These calculated values have been blurred a little, so none is exact

* monoclinic hafnium oxide, pair made of C on the O site and C on the O site: approximate DFT-HSE06 (remark: a level of C_O–C_O may be missing) transition level above valence band (+2/+1) 3.96 eV